Approximate values from a learned model for known or invented materials.

Compound	Space group	Functional	Resistivity scaling figure of merit ρλ for the best axis [×10⁻¹⁶ Ω m²]
Mn₄Ni₈Cu₃	C2/m	ML-r2SCAN	10.8
FeV₂P₂	Immm	ML-r2SCAN	18.3
SnAl₂Au₄Sr₂	I4/mmm	ML-r2SCAN	13.6
PtZnMg₄Sc₂	Amm2	ML-r2SCAN	13.4